Properties predicted by machine learning for materials that may not exist:

- Zn8Ni4Pt (I4/mmm, #139): ML-r²SCAN, quasi-harmonic to first order mean linear thermal expansion at 300 K by r2SCAN 13.9 10⁻⁶/K
- RuMgLa4 (F-43m, #216): ML-DFT (r2SCAN) predicted band gap 0.00 eV
- hexagonal gallium nitride (11-20)/tetragonal platinum(II) sulfide (110) heterojunction: ML-r²SCAN+rVV10 with HSE06 band edges valence offset (film less substrate) -0.99 eV
- Ag3Rb2CsSb2 (R-3m, #166), (01-18)-oriented surface: ML-r²SCAN+rVV10 ionization energy 3.08 eV
- CuZnTe2S4 (I-42m, #121): ML-DFT (r2SCAN) energy of formation -0.19 eV/atom
- AgTl6AlTe2S4 (I4/m, #87): ML-hybrid DFT (HSE06) electronic permittivity 10.3
- Cs3HfTe4 (P-43m), (210) surface: ML-r²SCAN+rVV10 surface energy 0.21 J/m2
- largely disordered LaSr on amorphous ZrO2: ML-DFT (r2SCAN) (remark: a learned potential made the glass) unrelaxed work of separation 3.95 J/m²